Machine-learning estimates for materials that may not exist:

[ML-DFT-r2SCAN] Tl3In on amorphous Al2O3 (remark: a learned potential made the glass; this method failed a lab check): effective work function = 3.8 eV
[ML-DFT-r2SCAN] SiO₂ covered by Ag₃Co (remark: a learned potential made the glass; this method failed a lab check): effective work function = 4.0 eV
[ML-DFT-r2SCAN] Al₂O₃ covered by crystalline Mo₃NbN₄ (remark: a learned potential made the glass; this method failed a lab check): effective work function = 3.6 eV
[ML-DFT-r2SCAN] crystalline YZr on amorphous ZrO2 (remark: a learned potential made the glass; this method failed a lab check): effective work function = 3.5 eV
[ML-DFT-r2SCAN] Al₂O₃ covered by crystalline VWC₂ (remark: a learned potential made the glass; this method failed a lab check): effective work function = 4.3 eV
[ML-DFT-r2SCAN] Cr3Ti on amorphous HfO2 (remark: a learned potential made the glass; this method failed a lab check): effective work function = 3.8 eV
[ML-DFT-r2SCAN] Ti3Al on amorphous Al2O3 (remark: a learned potential made the glass; this method failed a lab check): effective work function = 3.7 eV
[ML-DFT-r2SCAN] ZrO₂ covered by Ag₃Ir (remark: a learned potential made the glass; this method failed a lab check): effective work function = 4.1 eV
[ML-DFT-r2SCAN] Al₂O₃ covered by GaZn (remark: a learned potential made the glass; this method failed a lab check): effective work function = 3.9 eV
[ML-DFT-r2SCAN] HfSiO₄ covered by Au₃Cr (remark: a learned potential made the glass; this method failed a lab check): effective work function = 4.7 eV
[ML-DFT-r2SCAN] Al₂O₃ covered by Cr₃Al (remark: a learned potential made the glass; this method failed a lab check): effective work function = 3.9 eV
[ML-DFT-r2SCAN] LaNi on amorphous Al2O3 (remark: a learned potential made the glass; this method failed a lab check): effective work function = 3.3 eV